Estimates, from a fitted model

# ML-estimated band gap [eV]; ML-estimated Debye temperature [K]
Sn$_{0.99}$In$_{0.02}$Al$_{0.0002}$Ga$_{0.0198}$Te: 0.26 190
SrGeO2: 2.78 320
Ta$_2$InCuS$_6$: 0.83 240
Bi$_2$Sr$_3$TeO$_9$: 2.56 330
NbSN: 1.36 450
Hg$_{0.68}$Zn$_{0.32}$Te: 0.32 160
ZnO$_{0.88}$Se$_{0.12}$: 2.68 390
Hg3O0.15Te1.85Cl2: 2.52 110